compound & space group & method & result \\
\hline
HgAu$_{2}$Se$_{4}$ & I$\bar{4}$, no. 82 & ML-r2SCAN+rVV10 and r2SCAN & hole polaron binding 5.8 meV \\
Na3In(O2)4 & I-42m & ML-r2SCAN & largest clamped film e31f 0.81 C/m² \\
Cs$_{2}$CaSnS$_{4}$ & Fddd, no. 70 & ML-r2SCAN+rVV10 shifted to the HSE06 gap & Abbe number 18.6 \\
PdIn4 & P4/mmm & ML-r2SCAN & transverse sound speed 1.37 km/s \\